Approximate values: calculated results with some random noise added.

Based on approximate DFT-r2SCAN, the lowest total energy found for defects 4.52 Å apart minus that of the nearest pair in the -1 charge state for F on O's site next to Sr on Hf's site in monoclinic HfO2 (P21/c) is estimated at about 0.7 eV.
System: a Co3Zr gate on a-HfSiO4 (remark: a learned potential made the glass); functional: approximate DFT-r2SCAN; work per unit area to separate the interface without relaxation: 2.2 J m-2.
When P63/mmc C(0001) on Pnma BaSi2O5(100) (remark: this method failed a lab check: a barrier's change between two metals on one substrate) is treated with approximate r2SCAN+rVV10 with HSE06 band edges, the E_c − E_F at the interface is 4.9 eV.
For the Ga0.5625In0.4375As–Ga0.1875In0.8125P heterointerface grown on InP(001), the conduction-band edge of In0.8125Ga0.1875P above that of In0.4375Ga0.5625As at the approximate HSE06 with spin–orbit coupling level of theory is 0.50 eV.
For the S-doped Ru (11-23) GB (interstitial site 2), we find the approximate DFT-r2SCAN per-defect segregation energy to be -2.46 eV.
For a system consisting of P for Si in plane 3 (site 1, with 4 Si as neighbours) at a contact of amorphous Pt0.50Si0.50 on Si, sample 2, the approximate HSE06 with spin–orbit coupling segregation energy ΔE_seg vs. bulk is about -0.93 eV.
The approximate DFT-r2SCAN value of the dopant energy at the interface relative to that in bulk GaAs for Te substituting for As at the Al0.25Ga0.75As/GaAs(001) heterointerface (0.78×10¹⁴ per cm²) is about 0.01 eV.
As for a rhombohedral InGaZnO4(11-20)/tetragonal BaTe3(100) junction, the conduction-band edge of InGaZnO4 above that of BaTe3 with approximate r2SCAN+rVV10 with HSE06 band edges comes out at -0.98 eV.
